compound	symmetry	system	theory	remark	result
As3Ba2Ge2Sb	C2	As-site C	ML-DD-RSH-CAM	further charges may be stable	(0/−1) level relative to the valence band maximum 0.08 eV
Ca2TbTaO6 (calcium terbium tantalum oxide)	P2_1	(11-2) surface	ML-r2SCAN	-	E_surf 1.32 J/m²
AgI6LiNaY	P2_1/m	-	ML-r2SCAN+rVV10	-	effective mass (holes) 1.47 m₀
Au-Ga compound Au2Ga	P-62m	(0001) surface	ML-r2SCAN	-	E_surf 0.73 J/m²